Predictions of a model fitted to DFT for materials that may not exist:

| formula | space group | case | method | ionization potential (IP) [eV] |
|---|---|---|---|---|
| (120) NaTl2BiF6 surface | P2_1/c | - | ML-r2SCAN+U+rVV10 | 6.4 |
| LaBiO2S | P3m1 | (0001) surface | ML-DFT (r2SCAN) | 5.2 |
| (0001) Ag2HfO3 surface | R3 | - | ML-DFT (r2SCAN) | 5.2 |
| NaCr2Re2F15 | C2/c | (101) surface | ML-r2SCAN+U | 6.4 |
| (001) CsNH2SO3 surface | Pnma | - | ML-DFT (r2SCAN) | 6.3 |
| (100) PbYGaO4 surface | Pca2_1 | - | ML-DFT (r2SCAN) | 5.5 |
| Sr2CaCuPb2Se2S4 | P-1 | (001) surface | ML-r2SCAN+D4 | 4.8 |
| (110) BaCr2Te4 surface | P2/c | - | ML-DFT (r2SCAN) | 4.4 |
| (11-4) LiCdAlTe3 surface | Cc | - | ML-DFT (r2SCAN) | 5.7 |
| (101) La5GaTe8 surface | I-4 | - | ML-r2SCAN+rVV10 | 4.7 |
| (100) Na3YI2Cl4 surface | P2_1/c | - | ML-DFT (r2SCAN) | 6.7 |
| (120) GeBrCl surface | Cmcm | - | ML-r2SCAN+rVV10 | 6.3 |